Surrogate-model predictions

With ML-r2SCAN+rVV10, we obtain for a VTc(111)/Bi2Ru2O7(111) stack a work of separation per unit area of 3.79 J m⁻². Calculations on a HfRu(111)/K2PdCl4(111) stack with ML-r2SCAN+rVV10 (remark: this method failed a lab check: work of separation) yield a work of separation per unit area of 2.06 J m⁻². Calculations on a Ta2Se(001)/BiO2(11-1) stack with ML-r2SCAN+rVV10 (remark: this method failed a lab check: work of separation) yield a work of separation per unit area of 0.43 J m⁻². With ML-r2SCAN+rVV10, we obtain for a Fe(110)/Ni2Si(100) stack a work of separation per unit area of 4.31 J m⁻². With ML-r2SCAN+rVV10, we obtain for P63/mmc Hf(0001) on Pm-3n Nb3Sn(111) a work of separation per unit area of 3.64 J m⁻². With ML-r2SCAN+rVV10, we obtain for Pnnm CaBr2(100) on P-62m CaAgAs(10-10) a work of separation per unit area of 0.97 J m⁻². Calculations on a Ni3B(001)/Ag(100) stack with ML-r2SCAN+rVV10 yield a work of separation per unit area of 2.75 J m⁻². Calculations on an InSe(0001) (P63/mmc)/PtF4(100) stack with ML-r2SCAN+rVV10 yield a work of separation per unit area of 0.64 J m⁻². Calculations on a Ti3Ge(110)/hexagonal La(0001) stack with ML-r2SCAN+rVV10 yield a work of separation per unit area of 2.47 J m⁻². Calculations on Sb(0001) on HfGeO4(112) (scheelite structure) with ML-r2SCAN+rVV10 (remark: this method failed a lab check: a work of adhesion's change between two substrates) yield an interface separation energy of 0.42 J m⁻². With ML-r2SCAN+rVV10, we obtain for an In6WO12(0001)/HfSe2(0001) stack a work of separation per unit area of 0.35 J m⁻². Calculations on a ZrSi2(010)/CuAu(001) stack with ML-r2SCAN+rVV10 yield a work of separation per unit area of 3.52 J m⁻². With ML-r2SCAN+rVV10, we obtain for Fm-3m KI(100) on Fm-3m SrS(100) a work of separation per unit area of 0.24 J m⁻². Calculations on a Ru7B3(0001)/Bi4Se3(0001) stack with ML-r2SCAN+rVV10 yield a work of separation per unit area of 2.63 J m⁻². Calculations on Ga(010) on Ta-ended Ta2N(10−11) (ε-Fe2N structure) with ML-r2SCAN+rVV10 (remark: this method has passed no lab check, and failed one on pairs that react) yield an interface separation energy of 3.83 J m⁻². With ML-r2SCAN+rVV10, we obtain for a Hf3Te2(001)/Pd4Se(100) stack a work of separation per unit area of 1.46 J m⁻². With ML-r2SCAN+rVV10, we obtain for a LaZn(110)/VB(010) stack a work of separation per unit area of 3.26 J m⁻². Calculations on a TiSi2(010) (Cmcm)/K2PdCl4(201) stack with ML-r2SCAN+rVV10 (remark: this method failed a lab check: work of separation) yield a work of separation per unit area of 1.42 J m⁻². With ML-r2SCAN+rVV10, we obtain for an YSi(111)/Ni2Si(100) stack a work of separation per unit area of 3.24 J m⁻². With ML-r2SCAN+rVV10, we obtain for a KYS2(10-14)/tetragonal BaTiO3(210) stack a work of separation per unit area of 1.43 J m⁻². Calculations on a SeO2(100)/ZrSe3(001) stack with ML-r2SCAN+rVV10 yield a work of separation per unit area of 0.15 J m⁻². Calculations on a LaPd3(110)/AuSn4(001) stack with ML-r2SCAN+rVV10 yield a work of separation per unit area of 2.52 J m⁻². Calculations on an AgLaOS(001)/SrS2(001) stack with ML-r2SCAN+rVV10 yield a work of separation per unit area of 1.12 J m⁻². Calculations on a TiGe2(111)/fcc Co(100) stack with ML-r2SCAN+rVV10 yield a work of separation per unit area of 3.48 J m⁻². Calculations on a TbAs(100)/Ni3P(110) stack with ML-r2SCAN+rVV10 yield a work of separation per unit area of 1.82 J m⁻². With ML-r2SCAN+rVV10, we obtain for a Pt2Ge3(201)/SiC2N4(100) stack (remark: this method failed a lab check: work of separation) a work of separation per unit area of 0.78 J m⁻². With ML-r2SCAN+rVV10, we obtain for a NiSi3P4(100)/SiO2(100) (P41212) stack a work of separation per unit area of 1.59 J m⁻². Calculations on a V2C(110)/Mo3Ge(100) stack with ML-r2SCAN+rVV10 yield a work of separation per unit area of 5.07 J m⁻². Calculations on a ZrSe3(001)/AlN(11-20) stack with ML-r2SCAN+rVV10 yield a work of separation per unit area of 0.43 J m⁻². Calculations on a LaLuO3(100)/Sr2Nb2O7(010) stack with ML-r2SCAN+rVV10 yield a work of separation per unit area of 1.19 J m⁻². Calculations on a Ba3SnO(100)/CaMg2Sb2(0001) stack with ML-r2SCAN+rVV10 (remark: this method failed a lab check: work of separation) yield a work of separation per unit area of 1.14 J m⁻². Calculations on I4/mmm Mn2Au(001) on Pmc21 AlInN2(010) [wurtzite (10-10)] with ML-r2SCAN+rVV10 (remark: this method failed a lab check: work of separation) yield a work of separation per unit area of 2.44 J m⁻².